Surrogate-model predictions

| Compound | Symmetry | Case | Theory | Result |
|---|---|---|---|---|
| monoclinic zirconium(IV) oxide | - | Nb–W defect pair (Nb_Zr–W_Zr) | ML-hybrid DFT (HSE06) | binding energy Eb (Nb_Zr[+] + W_Zr[+] -> (Nb_Zr–W_Zr)[2+], energy cost of separating the pair) -0.06 eV |
| zinc-blende SiGe | F-43m | C on Ge's site next to interstitial F, an ordered alloy | ML-estimated hybrid DFT (HSE06) | binding energy Eb (C_Ge[0] + F_i[-] -> (C_Ge–F_i)[-], energy cost of separating the pair) 0.14 eV |
| rutile SnO2 | P42/mnm | Sb on Sn's site next to Si on Sn's site | ML-predicted hybrid DFT (HSE06) | binding energy Eb (Fermi level in the middle of the gap, energy cost of separating the pair) 0.11 eV |
| polar orthorhombic hafnium(IV) oxide | No. 29 | Mn–F defect pair (Mn_Hf–F_i) | ML-hybrid DFT (HSE06) | binding energy Eb (Fermi level at the conduction band minimum, energy cost of separating the pair) -0.05 eV |